ML-r2SCAN+rVV10 predicts that P4/mmm FePd (101) on a Fm-3m VN (100) substrate, lattice match 2 has a work function of the film minus that of the substrate of 1.04 eV.

ML-r2SCAN+rVV10 gives Y4BiAs2Pd [Cmcm] a cell volume per atom of 25.6 Å3/atom.

ML-DFT-r2SCAN gives Ti<sub>6</sub>BeBi<sub>2</sub> [P-62m, hexagonal] an optical dielectric constant (real part, 633 nm) of 2.1.

ML-r2SCAN shifted to the HSE06 gap gives Cs4Rb2Pu3As6O24 [Pm] a V-number of 33.2.